Estimated by a model fitted to DFT

* rock-salt TbAs (100)/orthorhombic LaYO₃ (001): surrogate r2SCAN+rVV10 (remark: this method failed a lab check: work of separation) work of separation 1.1 J/m²
* hexagonal Zr₅Ge₃ (10-10)/orthorhombic Pd₂B (010): surrogate r2SCAN+rVV10 work of separation 4.1 J/m²
* tetragonal CoSn₂ (110)/cubic TbHg (100): surrogate r2SCAN+rVV10 work of separation 2.8 J/m²
* tetragonal Nb₅Te₄ (110)/orthorhombic Cu₃Sn (100): surrogate r2SCAN+rVV10 work of separation 1.1 J/m²
* P-4m2 CdZnTe2(112) [zincblende (110)] on I-42d AgGaTe2(110): surrogate r2SCAN+rVV10 work of separation 0.8 J/m²
* fcc Pt (110)/tetragonal SrWO₄ (001): surrogate r2SCAN+rVV10 (remark: this method failed a lab check: work of separation) work of separation 1 J/m²
* Ni (001)–calcium hexaboride-structured LaB₆ (111) interface: surrogate r2SCAN+rVV10 (remark: this method has passed no lab check, and failed one on pairs that react) work of separation 3.1 J/m²
* rhombohedral MoS₂ (0001)/TiO₂ (112) [I4₁/amd]: surrogate r2SCAN+rVV10 work of separation 0.3 J/m²